| Formula | Symmetry | Case | Theory | Remark | Result |
|---|---|---|---|---|---|
| LaPd5 on Ga2AsP(001) | - | - | ML-r²SCAN with HSE06 band edges | this method failed a lab check | n-SBH 1.16 eV |
| Sr$_2$Cl$_3$F$_{13}$ | P$\bar{1}$ | - | ML-PBE0 | - | electronic contribution to the dielectric constant 2.24 |
| Sr$_6$Y$_2$Al$_4$O$_{15}$ | C2 | N atom occupying an O lattice site | ML-DD-RSH-CAM | further charges may be stable | (0/-1) CTL above the VBM 3.64 eV |
| TiMn$_7$Be$_6$Tc$_2$ | Im$\bar{3}$m | - | ML-r²SCAN | - | formation energy per atom -0.09 eV atom⁻¹ |
| HfPt deposited on a-HfO$_2$ | - | - | ML-r²SCAN | a learned potential made the glass | unrelaxed work of adhesion 3.53 J/m2 |
| Ba$_2$CaMoO$_6$(111) surface | P2$_1$/c | - | ML-r²SCAN | - | surface energy per unit area 1.00 J/m2 |
| TlPbRhCl$_6$ | P312 | - | ML-r²SCAN+U+rVV10 | - | electron band mass 2.43 mₑ |
| SrNiF$_6$(0001) surface | R$\bar{3}$m | from the bulk band edges | ML-HSE | - | E$_{vac}$ − E$_{VBM}$ 10.91 eV |
| Au2FeSiTe4 | Pmn21 | Au vacancy | ML-r²SCAN with HSE06 band edges | further charges may be stable | (0/-1) CTL above the VBM 0.06 eV |
| KNbO$_3$/SrHf$_{0.5}$Ti$_{0.5}$O$_3$, coherently strained to (001)-oriented Ba$_{0.5}$Pb$_{0.5}$TiO$_3$ | - | - | an ML model of a dielectric-dependent hybrid + spin-orbit coupling | this method failed a lab check | valence-band edge of KNbO$_3$ above that of SrHf$_{0.5}$Ti$_{0.5}$O$_3$ 0.22 eV |
| GdB$_6$ on top of GaAs (001) | - | - | ML-r²SCAN with HSE06 band edges | this method failed a lab check; 4f levels left out | n-SBH 0.37 eV |
| Na6MgF8 | Fdd2 | - | ML-r²SCAN | - | compression modulus 49.9 GPa |
| ScIr on top of CdZnTe$_2$ (001) | - | - | ML-r²SCAN | - | interfacial energy per unit area (γ$_{int}$) 0.50 J/m2 |
| RhTa$_2$Mn | Cmcm | - | ML-r²SCAN | - | estimated band-gap energy 0.00 eV |
| CaNiWO$_6$ | C2 | - | ML-r²SCAN+U | - | formation energy per atom -2.05 eV atom⁻¹ |
| Ca$_3$Ti$_3$WN$_8$ | R$\bar{3}$m | - | ML-r²SCAN | - | hole effective mass 0.47 mₑ |
| ScAuZn$_2$ | F$\bar{4}$3m | - | ML-r²SCAN | - | shear elastic modulus 26.2 GPa |
| 58.8SiO$_2$·28.2HfO$_2$·6.8Nb$_2$O$_5$·6.2Ga$_2$O$_3$ glass | - | - | ML-r²SCAN | a learned potential made the glass | static dielectric constant ε$_0$ 8.0 |
| ZrAg$_2$SeS$_2$ | C2/m | - | ML-r²SCAN+rVV10 | - | average linear thermal expansivity at room temperature 11.9 10⁻⁶/K |
| Sc$_5$Bi$_3$(11$\bar{2}$2) surface | P6$_3$/mcm | - | ML-GGA-PBEsol | - | surface energy per unit area 0.95 J/m2 |
| Na2HgSnTe2Se2(100) | C2, monoclinic | - | an ML model of the study of adsorption in HSE06 (starting from r²SCAN+rVV10's structures) | - | E$_{ads}$(S) from HSE06 0.60 eV |
| Sn$_{73}$Te$_{11}$S$_{16}$ glass | - | - | ML-r²SCAN | a learned potential made the glass | static dielectric constant ε$_0$ 31.8 |
| La$_4$Ge$_{52}$Te$_{32}$Se$_{12}$ glass | - | - | ML-r²SCAN+rVV10 | a learned potential made the glass | modulus of elasticity 34.8 GPa |
| amorphous Ge22In15Se63 | - | - | ML-r²SCAN | a learned potential made the glass | static dielectric constant ε$_0$ 12.5 |